Estimates for ideal, clean interfaces

{"formula": "B2 NdZn (110)/cubic AlAs (110)", "xc": "ML-predicted r²SCAN+rVV10", "remark": "this method failed a lab check: work of separation", "work of separation [J m⁻²]": 1.6}
{"formula": "cubic TiC (100)/hexagonal Li3P (0001)", "xc": "ML-predicted r²SCAN+rVV10", "remark": "this method failed a lab check: work of separation", "work of separation [J m⁻²]": 0.7}
{"formula": "cubic RbI (100)/orthorhombic GeAsSe (001)", "xc": "ML-predicted r²SCAN+rVV10", "work of separation [J m⁻²]": 0.2}
{"formula": "P63/mmc Tc(10-11) on Pm-3m TbMg(110)", "xc": "ML-predicted r²SCAN+rVV10", "work of separation [J m⁻²]": 3.4}
{"formula": "hexagonal TiSe (10-10)/tetragonal Sr2TiO4 (001)", "xc": "ML-predicted r²SCAN+rVV10", "remark": "this method failed a lab check: work of separation", "work of separation [J m⁻²]": 0.3}
{"formula": "orthorhombic ZrGe2 (021)/tetragonal KrF2 (112)", "xc": "ML-predicted r²SCAN+rVV10", "remark": "this method failed a lab check: work of separation", "work of separation [J m⁻²]": 2.8}
{"formula": "Cmcm NiB(010) on Pnnm OsSb2(010)", "xc": "ML-predicted r²SCAN+rVV10", "remark": "this method failed a lab check: work of separation", "work of separation [J m⁻²]": 1.5}
{"formula": "tetragonal Hf3Te2 (001)/cubic AcH2 (110)", "xc": "ML-predicted r²SCAN+rVV10", "work of separation [J m⁻²]": 0.9}